# Neural-network predictions for known or invented materials

formula; theory; remark; zero-frequency dielectric constant
amorphous Fe38Zn35La27 oxide; ML-r²SCAN; a learned potential made the glass; 17.7
melt-quenched amorphous 41.9Nb2O5-38.7ZrO2-19.4Ta2O5 (mol%); ML-r²SCAN; a learned potential made the glass; 21.6
melt-quenched amorphous Ge48Sn23S23Se6; ML-r²SCAN; a learned potential made the glass; 28.8
melt-quenched amorphous Ge56Se29S15; ML-r²SCAN; a learned potential made the glass; 20.7
melt-quenched amorphous 71.7ZrO2-15.6La2O3-12.7SiO2 (mol%); ML-r²SCAN; a learned potential made the glass; 21.9
melt-quenched amorphous 25Nb2O5-42.5TiO2-32.5SiO2 (mol%); ML-r²SCAN; a learned potential made the glass; 16.3
melt-quenched amorphous 53.4SiO2-33ZrO2-13.6Ta2O5 (mol%); ML-r²SCAN; a learned potential made the glass; 9.9
melt-quenched amorphous 54.8B2O3-19.1K2O-26.1SiO2 (mol%); ML-r²SCAN; a learned potential made the glass; 5.06
melt-quenched amorphous 34.3La2O3-54SiO2-11.7Al2O3 (mol%); ML-r²SCAN; a learned potential made the glass; 14.2
melt-quenched amorphous 92In2O3·8La2O3; ML-r²SCAN; a learned potential made the glass; 16.7
amorphous P18Se82; ML-r²SCAN; a learned potential made the glass; 9.6
melt-quenched amorphous 59.7SiO2-35.6GeO2-4.7In2O3 (mol%); ML-r²SCAN; a learned potential made the glass; 5.09
melt-quenched amorphous Ge29Sb26Ga17W28; ML-r²SCAN; a learned potential made the glass; 22.1
amorphous Se51Sn19W15Ti15 oxide; ML-r²SCAN; a learned potential made the glass; 12.1
melt-quenched amorphous 66.7HfO2-21.2Nb2O5-12.1BaO (mol%); ML-r²SCAN; a learned potential made the glass; 18.9
amorphous Si81Mg13Ge6 oxide; ML-r²SCAN; a learned potential made the glass; 4.58
melt-quenched amorphous Mg47As31Se22; ML-r²SCAN; a learned potential made the glass; 12.5
melt-quenched amorphous 50SiO2-50HfO2 (mol%); ML-r²SCAN; a learned potential made the glass; 9.1
melt-quenched amorphous 69.1TiO2-27.8HfO2-3.1Ta2O5 (mol%); ML-r²SCAN; a learned potential made the glass; 26.1
melt-quenched amorphous 71.9ZrO2-24GeO2-4.2Ga2O3 (mol%); ML-r²SCAN; a learned potential made the glass; 18.2
melt-quenched amorphous Ge55Te45; ML-r²SCAN; a learned potential made the glass; 30.5
melt-quenched amorphous 68.4SiO2-17.1La2O3-14.5P2O5 (mol%); ML-r²SCAN; a learned potential made the glass; 8.1
melt-quenched amorphous 37.4B2O3-36.5Ta2O5-26.1ZrO2 (mol%); ML-r²SCAN; a learned potential made the glass; 12.1
amorphous Al49Hf35Ti16 oxide; ML-r²SCAN; a learned potential made the glass; 15.0
melt-quenched amorphous 61.1ZrO2-24.3Al2O3-14.6Ta2O5 (mol%); ML-r²SCAN; a learned potential made the glass; 17.4
amorphous In60Al21Ga19 oxide; ML-r²SCAN; a learned potential made the glass; 13.7
melt-quenched amorphous 67.8Ta2O5-15.7SiO2-6.1La2O3-10.4HfO2 (mol%); ML-r²SCAN; a learned potential made the glass; 17.0
amorphous Ga96Ge4 oxide; ML-r²SCAN; a learned potential made the glass; 11.1
melt-quenched amorphous Sb25Al8Ge7Te60; ML-r²SCAN; a learned potential made the glass; 33.3
melt-quenched amorphous 60.1ZnO-22.7In2O3-17.2GeO2 (mol%); ML-r²SCAN; a learned potential made the glass; 13.7
melt-quenched amorphous 54.8La2O3-19.1Bi2O3-26.1HfO2 (mol%); ML-r²SCAN; a learned potential made the glass; 24.5
melt-quenched amorphous 60.3ZnO-28.2B2O3-11.5SiO2 (mol%); ML-r²SCAN; a learned potential made the glass; 7.8